Machine-learning estimates, not calculations

surrogate r²SCAN+rVV10 gives orthorhombic TaNi₃(001) on top of orthorhombic ScGe(001) a separation work of 3.31 J m⁻².

surrogate r²SCAN+rVV10 gives orthorhombic BeSiN₂(100) on top of hexagonal CdSe(101̄0) a separation work of 1.34 J m⁻².

surrogate r²SCAN+rVV10 gives P-6m2 NbN(10-10) on Pm-3m HoMg(110) a separation work of 3.15 J m⁻².

surrogate r²SCAN+rVV10 predicts that I-42d CuGaSe2(110) on Pnma Ca3AsN(100) has a separation work of 0.81 J m⁻².

surrogate r²SCAN+rVV10 predicts that C49 ZrSi₂(001) on top of tetragonal Hf₂Ge(211) has a separation work of 3.03 J m⁻².

surrogate r²SCAN+rVV10 gives tetragonal Mo₃B₂(201) on top of orthorhombic PtGe₂(010) a separation work of 3.13 J m⁻².

surrogate r²SCAN+rVV10 predicts that cubic ScAl₃(100) on top of face-centered cubic Ag(111) has a separation work of 2.28 J m⁻².

surrogate r²SCAN+rVV10 predicts that tetragonal Sn(110) on top of monoclinic Ir₄Si₅(001) has a separation work of 2.13 J m⁻².

surrogate r²SCAN+rVV10 gives Sr(111) on a BN(110) (zinc blende type) substrate (remark: this method failed its lab check) an ideal work of separation (W_sep) of 1.39 J m⁻².

surrogate r²SCAN+rVV10 predicts that tetragonal Zr₂Si(101) on top of orthorhombic RbO(013) (remark: this method failed a lab check: work of separation) has a separation work of 0.71 J m⁻².

surrogate r²SCAN+rVV10 gives rhombohedral KErS₂(101̄4) on top of tetragonal CuGaTe₂(110) a separation work of 0.47 J m⁻².

surrogate r²SCAN+rVV10 gives Cu(001) on a rutile-structured IrO₂(110) substrate (remark: this method has passed no lab check, and failed one on pairs that react) an ideal work of separation (W_sep) of 2.47 J m⁻².

surrogate r²SCAN+rVV10 gives monoclinic NbSe₃(101̄) on top of fluorite ThO₂(111) (remark: this method failed a lab check: work of separation) a separation work of 0.37 J m⁻².

surrogate r²SCAN+rVV10 predicts that monoclinic Ba₂ZnO₃(001) on top of tetragonal Pb₂ZrTiO₆(110) [perovskite (100)] has a separation work of 2.02 J m⁻².

surrogate r²SCAN+rVV10 gives Cu(111) on a FeB-structured ZrSi(210) substrate (remark: this method has passed no lab check, and failed one on pairs that react) an ideal work of separation (W_sep) of 2.85 J m⁻².

surrogate r²SCAN+rVV10 gives orthorhombic IrGe(001) on top of fcc Pd(100) a separation work of 3.56 J m⁻².